Estimated by a model fitted to DFT

{"formula": "InGaZnO₄ (IGZO)", "sg": "No. 10", "case": "pair made of a substitutional Sb impurity at the In site and an O vacancy defect (Sb_In–Vac_O), an ordered alloy", "xc": "ML-predicted hybrid DFT (HSE06)", "binding energy Eb for (Sb_In–Vac_O)[2+] from Sb_In[2+] + Vac_O[0] (> 0 is attractive) [eV]": 0.39}
{"formula": "α-quartz silica", "sg": "No. 154", "case": "pair made of a substitutional P impurity at the O site and the C interstitial (P_O–Cᵢ)", "xc": "ML-predicted hybrid DFT (HSE06)", "binding energy Eb for EF at the VBM (> 0 is attractive) [eV]": -0.15}
{"formula": "zinc-blende ZnS", "sg": "F-43m", "case": "Al on Zn's site next to B on Zn's site", "xc": "ML-estimated hybrid DFT (HSE06)", "binding energy Eb for EF at midgap (> 0 is attractive) [eV]": -0.32}
{"formula": "diamond-cubic germanium", "case": "pair made of substitutional Sn and the F interstitial (Sn_Ge–Fᵢ)", "xc": "estimated hybrid DFT (HSE06)", "binding energy Eb for (Sn_Ge–Fᵢ)[+] from Sn_Ge[0] + Fᵢ[+] (> 0 is attractive) [eV]": -0.02}
{"formula": "wurtzite aluminum nitride", "case": "pair made of a substitutional Ti impurity at the Al site and the vanadium interstitial", "xc": "estimated hybrid DFT (HSE06)", "binding energy Eb for neutral defects (> 0 is attractive) [eV]": 1.28}
{"formula": "alpha-aluminum oxide", "case": "pair made of the Cr interstitial and the H interstitial (Crᵢ–Hᵢ)", "xc": "ML-hybrid DFT (HSE06)", "binding energy Eb for EF at midgap (> 0 is attractive) [eV]": 0.01}
{"formula": "4H-silicon carbide", "sg": "No. 186", "case": "pair made of a substitutional As impurity at the C site and a substitutional Ga impurity at the C site (As_C–Ga_C)", "xc": "ML-estimated hybrid DFT (HSE06)", "binding energy Eb for EF at the VBM (> 0 is attractive) [eV]": -0.26}
{"formula": "zinc-blende gallium arsenide", "case": "pair made of a substitutional P impurity at the As site and an As vacancy defect (P_As–Vac_As)", "xc": "ML-estimated hybrid DFT (HSE06)", "binding energy Eb for (P_As–Vac_As)[-] from P_As[0] + Vac_As[-] (> 0 is attractive) [eV]": 0.17}
{"formula": "zinc-blende SiGe", "case": "pair made of a substitutional B impurity at the Si site and the N interstitial (B_Si–Nᵢ), an ordered alloy", "xc": "ML-hybrid DFT (HSE06)", "binding energy Eb for (B_Si–Nᵢ)[0] from B_Si[-] + Nᵢ[+] (> 0 is attractive) [eV]": 0.94}
{"formula": "rutile TiO2", "sg": "P42/mnm", "case": "Al on Ti's site next to interstitial K", "xc": "ML-estimated hybrid DFT (HSE06)", "binding energy Eb for EF at midgap (> 0 is attractive) [eV]": 0.19}
{"formula": "2H-tungsten diselenide", "case": "pair made of a substitutional Br impurity at the Se site and a substitutional Cl impurity at the Se site (Br_Se–Cl_Se)", "xc": "ML-predicted hybrid DFT (HSE06)", "binding energy Eb for (Br_Se–Cl_Se)[+] from Br_Se[+] + Cl_Se[0] (> 0 is attractive) [eV]": 0.1}
{"formula": "bixbyite In2O3", "sg": "Ia-3", "case": "As on In's site next to W on In's site", "xc": "ML-predicted hybrid DFT (HSE06)", "binding energy Eb for (As_In–W_In)[3+] from As_In[0] + W_In[3+] (> 0 is attractive) [eV]": 0.66}
{"formula": "2H-MoS2", "sg": "P63/mmc", "case": "O on S's site next to Si on Mo's site", "xc": "surrogate hybrid DFT (HSE06)", "binding energy Eb for (O_S–Si_Mo)[0] from O_S[0] + Si_Mo[0] (> 0 is attractive) [eV]": 0.23}
{"formula": "monoclinic hafnia", "case": "pair made of the Fe interstitial and the N interstitial (Feᵢ–Nᵢ)", "xc": "ML-predicted hybrid DFT (HSE06)", "binding energy Eb for (Feᵢ–Nᵢ)[2+] from Feᵢ[+] + Nᵢ[+] (> 0 is attractive) [eV]": 0.82}
{"formula": "h-BN", "sg": "P63/mmc", "case": "As on N's site next to Ba on B's site", "xc": "ML-hybrid DFT (HSE06)", "binding energy Eb for (As_N–Ba_B)[0] from As_N[0] + Ba_B[0] (> 0 is attractive) [eV]": 1.74}
{"formula": "zinc-blende CdTe", "sg": "F-43m", "case": "I on Te's site next to interstitial H", "xc": "surrogate hybrid DFT (HSE06)", "binding energy Eb for EF at the CBM (> 0 is attractive) [eV]": 0.7}
{"formula": "CuAu-type InGaAs₂", "case": "pair made of a substitutional Zr impurity at the Ga site and the Cr interstitial (Zr_Ga–Crᵢ), an ordered alloy", "xc": "ML-estimated hybrid DFT (HSE06)", "binding energy Eb for (Zr_Ga–Crᵢ)[2+] from Zr_Ga[+] + Crᵢ[+] (> 0 is attractive) [eV]": -0.11}
{"formula": "diamond cubic silicon", "sg": "No. 227", "case": "pair made of substitutional F and substitutional Sn (F_Si–Sn_Si)", "xc": "estimated hybrid DFT (HSE06)", "binding energy Eb for (F_Si–Sn_Si)[0] from F_Si[0] + Sn_Si[0] (> 0 is attractive) [eV]": 0.89}
{"formula": "C (carbon)", "sg": "No. 227", "case": "pair made of a monovacancy and the K interstitial (Vac_C–Kᵢ)", "xc": "surrogate hybrid DFT (HSE06)", "binding energy Eb for (Vac_C–Kᵢ)[-] from Vac_C[2-] + Kᵢ[+] (> 0 is attractive) [eV]": 7.03}
{"formula": "HfZrO4", "sg": "Pc", "case": "F on O's site next to Fe on Hf's site, an ordered alloy", "xc": "ML-hybrid DFT (HSE06)", "binding energy Eb for (F_O–Fe_Hf)[+] from F_O[+] + Fe_Hf[0] (> 0 is attractive) [eV]": 0.15}
{"formula": "rutile germania", "sg": "No. 136", "case": "pair made of the N interstitial and the Na interstitial (Nᵢ–Naᵢ)", "xc": "surrogate hybrid DFT (HSE06)", "binding energy Eb for (Nᵢ–Naᵢ)[+] from Nᵢ[0] + Naᵢ[+] (> 0 is attractive) [eV]": 0.46}
{"formula": "monoclinic zirconium dioxide", "sg": "No. 14", "case": "pair made of a substitutional Lu impurity at the Zr site and a substitutional P impurity at the O site (Lu_Zr–P_O)", "xc": "ML-estimated hybrid DFT (HSE06)", "binding energy Eb for Fermi level at the host's own trapped hole's level (> 0 is attractive) [eV]": 1.19}
{"formula": "β-gallium(III) oxide", "sg": "No. 12", "case": "pair made of a substitutional B impurity at the Ga site and a substitutional Mg impurity at the Ga site (B_Ga–Mg_Ga)", "xc": "ML-estimated hybrid DFT (HSE06)", "binding energy Eb for neutral defects (> 0 is attractive) [eV]": 0.54}
{"formula": "zinc-blende gallium phosphide", "sg": "No. 216", "case": "pair made of a substitutional As impurity at the P site and a substitutional Nb impurity at the Ga site (As_P–Nb_Ga)", "xc": "ML-predicted hybrid DFT (HSE06)", "binding energy Eb for EF at the CBM (> 0 is attractive) [eV]": 0.24}
{"formula": "cubic scandia", "case": "pair made of the Be interstitial and the F interstitial (Beᵢ–Fᵢ)", "xc": "ML-estimated hybrid DFT (HSE06)", "binding energy Eb for (Beᵢ–Fᵢ)[2+] from Beᵢ[2+] + Fᵢ[0] (> 0 is attractive) [eV]": 0.29}
{"formula": "A-type lanthana", "case": "pair made of a substitutional Al impurity at the La site and a substitutional Re impurity at the La site (Al_La–Re_La)", "xc": "ML-estimated hybrid DFT (HSE06)", "binding energy Eb for neutral defects (> 0 is attractive) [eV]": 0.32}
{"formula": "ZB indium phosphide", "case": "pair made of a substitutional Y impurity at the In site and the N interstitial (Y_In–Nᵢ)", "xc": "estimated hybrid DFT (HSE06)", "binding energy Eb for (Y_In–Nᵢ)[+] from Y_In[0] + Nᵢ[+] (> 0 is attractive) [eV]": 0.38}
{"formula": "alpha-calcium fluoride", "case": "pair made of a substitutional C impurity at the F site and the Mn interstitial (C_F–Mnᵢ)", "xc": "ML-predicted hybrid DFT (HSE06)", "binding energy Eb for EF at the CBM (> 0 is attractive) [eV]": -0.19}
{"formula": "rhombohedral LAO", "sg": "No. 167", "case": "pair made of a substitutional Si impurity at the Al site and the Co interstitial (Si_Al–Coᵢ)", "xc": "estimated hybrid DFT (HSE06)", "binding energy Eb for (Si_Al–Coᵢ)[2+] from Si_Al[+] + Coᵢ[+] (> 0 is attractive) [eV]": 0.01}
{"formula": "hafnon (hafnium silicate)", "case": "pair made of a substitutional Cu impurity at the Si site and a substitutional W impurity at the Si site (Cu_Si–W_Si)", "xc": "surrogate hybrid DFT (HSE06)", "binding energy Eb for EF at the VBM (> 0 is attractive) [eV]": -0.31}
{"formula": "ceria (cerium dioxide)", "sg": "No. 225", "case": "pair made of a substitutional K impurity at the Ce site and the Be interstitial (K_Ce–Beᵢ)", "xc": "ML-predicted hybrid DFT (HSE06)", "binding energy Eb for (K_Ce–Beᵢ)[-] from K_Ce[3-] + Beᵢ[2+] (> 0 is attractive) [eV]": 1.39}
{"formula": "zinc-blende aluminum arsenide", "sg": "No. 216", "case": "pair made of the F interstitial and the H interstitial (Fᵢ–Hᵢ)", "xc": "surrogate hybrid DFT (HSE06)", "binding energy Eb for (Fᵢ–Hᵢ)[2-] from Fᵢ[-] + Hᵢ[-] (> 0 is attractive) [eV]": -0.31}